{"compound": "film of CuTe(001) on YNbO4(22-1)", "method": "ML-r2SCAN+rVV10 with HSE06 band edges", "remark": "this method failed a lab check", "Φ_Bn [eV]": 2.1}
{"compound": "film of Rh(110) on 4H SiC(10-10)", "method": "ML-r2SCAN+rVV10 with HSE06 band edges", "remark": "this method failed a lab check", "Φ_Bn [eV]": 1.9}
{"compound": "Fd-3m ZrW2(100) on Fm-3m Rb2PtCl6(110)", "method": "ML-r2SCAN+rVV10 with HSE06 band edges", "remark": "this method failed a lab check", "Φ_Bn [eV]": 0.4}
{"compound": "film of Ag(100) on MgGeAs2(001)", "method": "ML-r2SCAN+rVV10 with HSE06 band edges", "remark": "this method failed a lab check", "Φ_Bn [eV]": 1.0}
{"compound": "film of TiSi2(010) (Cmcm) on CuInO2(01-12)", "method": "ML-r2SCAN+rVV10 with HSE06 band edges", "remark": "this method failed a lab check", "Φ_Bn [eV]": 0.2}
{"compound": "film of Ag(100) on Sr3GeO(100)", "method": "ML-r2SCAN+rVV10 with HSE06 band edges", "remark": "this method failed a lab check", "Φ_Bn [eV]": 0.8}
{"compound": "film of HfSiS(001) on BaSi2O5(100)", "method": "ML-r2SCAN+rVV10 with HSE06 band edges", "remark": "this method failed a lab check", "Φ_Bn [eV]": 5.0}
{"compound": "film of Sm(0001) on CuGaSe2(110)", "method": "ML-r2SCAN+rVV10 with HSE06 band edges", "remark": "this method failed a lab check; 4f levels left out", "Φ_Bn [eV]": 0.2}
{"compound": "P-3m1 Sb2Te(0001) on P42/ncm AuI(001)", "method": "ML-r2SCAN+rVV10 with HSE06 band edges", "remark": "this method failed a lab check", "Φ_Bn [eV]": 1.2}
{"compound": "film of Er(0001) on BaMgF4(010)", "method": "ML-r2SCAN+rVV10 with HSE06 band edges", "remark": "this method failed a lab check; 4f levels left out", "Φ_Bn [eV]": 1.4}
{"compound": "film of MgB2(10-10) on HfGeTe4(010)", "method": "ML-r2SCAN+rVV10 with HSE06 band edges", "remark": "this method failed a lab check", "Φ_Bn [eV]": 0.4}
{"compound": "Fm-3m ErSb(100) on Fm-3m KCl(100)", "method": "ML-r2SCAN+rVV10 with HSE06 band edges", "remark": "this method failed a lab check; 4f levels left out", "Φ_Bn [eV]": 1.8}
{"compound": "film of Mo(110) on MgSiN2(010)", "method": "ML-r2SCAN+rVV10 with HSE06 band edges", "remark": "this method failed a lab check", "Φ_Bn [eV]": 2.6}
{"compound": "film of Ti5Se4(110) on MgAl2O4(111)", "method": "ML-r2SCAN+rVV10 with HSE06 band edges", "remark": "this method failed a lab check", "Φ_Bn [eV]": 3.0}
{"compound": "P4/mmm FePt(001) on Fm-3m CaO(100)", "method": "ML-r2SCAN+rVV10 with HSE06 band edges", "remark": "this method failed a lab check", "Φ_Bn [eV]": 2.0}
{"compound": "film of Nb3Ge(100) on Ga2Te5(121)", "method": "ML-r2SCAN+rVV10 with HSE06 band edges", "remark": "this method failed a lab check", "Φ_Bn [eV]": 0.8}